Estimated by a model fitted to DFT

Compound	Functional	Remark	Work of separation [J m⁻²]
niobium diselenide (0001) [P6₃/mmc] with a PtSn₂(110) [Fm3̄m] overlayer	ML-predicted r²SCAN+rVV10	-	0.65
LaRh₂(111) [Fd3̄m] with a tantalum disilicide (101̄0) [P6₄22] overlayer	ML-predicted r²SCAN+rVV10	-	3.67
strontium hydride (011) [Pnma] with a SrZnF₄(101) [I4₁/a] overlayer	ML-predicted r²SCAN+rVV10	-	1.49
SnF₃(100) [Fm3̄m] with a diyttrium carbide (0001) [R3̄m] overlayer	ML-predicted r²SCAN+rVV10	this method failed a lab check: work of separation	4.34
Fm-3m ZrO2(110) on Fm-3m SrO(100)	ML-predicted r²SCAN+rVV10	-	0.83
copper aluminum ditelluride (110) [I4̄2d] with a germanium telluride (112̄0) [R3m] overlayer	ML-predicted r²SCAN+rVV10	-	0.74
iridium(111) [Fm3̄m] with a tantalum disilicide (101̄1) [P6₄22] overlayer	ML-predicted r²SCAN+rVV10	-	4.82
ZrRh₃(110) [Pm3̄m] with a tantalum arsenide (001) [I4₁md] overlayer	ML-predicted r²SCAN+rVV10	-	4.92
P3121 BaZnO2(01-12) on Fm-3m SrF2(110)	ML-predicted r²SCAN+rVV10	-	1.02
yttrium disilicide (101̄1) [P6/mmm] with a tantalum hemicarbide (0001) [P3̄m1] overlayer	ML-predicted r²SCAN+rVV10	-	3.88
zinc tin phosphide (110) [I4̄2d] with a molybdenum digermanide (001) [Pnma] overlayer	ML-predicted r²SCAN+rVV10	this method failed a lab check: work of separation	2.15
platinum disulfide (0001) [P3̄m1] with a potassium bismuthide (101̄1) [P6₃/mmc] overlayer	ML-predicted r²SCAN+rVV10	-	0.6
P63/mmc AuSn(10-11) on Pm-3m ZrRu(110)	ML-predicted r²SCAN+rVV10	-	2.85
ScAuSn(100) [F4̄3m] with a tantalum nitride (112̄0) [P6̄2m] overlayer	ML-predicted r²SCAN+rVV10	this method failed a lab check: work of separation	1.96
Pm-3m RuAl(100) on Cmcm SrSn(001)	ML-predicted r²SCAN+rVV10	-	2.82
Fm-3m InTe(111) on Cmcm NbB(001)	ML-predicted r²SCAN+rVV10	-	1.72
rubidium bromide (110) [Fm3̄m] with an aluminum fluoride (112̄0) [R3̄c] overlayer	ML-predicted r²SCAN+rVV10	-	0.39
tungsten disulfide (0001) [P6₃/mmc] with a nickel monosilicide (001) [Pnma] overlayer	ML-predicted r²SCAN+rVV10	this method failed a lab check: work of separation	0.56
Fe₃Al₂Si₄(010) [Cmcm] with a zirconium tritelluride (001) [P2₁/m] overlayer	ML-predicted r²SCAN+rVV10	-	1.43
lanthanum borate (011) [Pnma] with a terbium phosphate (110) [I4₁/amd] overlayer	ML-predicted r²SCAN+rVV10	-	0.92
P21/c MoO2(100) on P6/mmm ThNi2(10-11)	ML-predicted r²SCAN+rVV10	-	2.23
lithium fluoride (100) [Fm3̄m] with a copper niobium selenide (100) [P4̄3m] overlayer	ML-predicted r²SCAN+rVV10	-	0.44
Pd₃B(001) [Pnma] with a tantalum(110) [Im3̄m] overlayer	ML-predicted r²SCAN+rVV10	-	4.28
P63/mmc Zn(0001) on P63mc MgTe(10-10)	ML-predicted r²SCAN+rVV10	this method failed a lab check: work of separation	0.63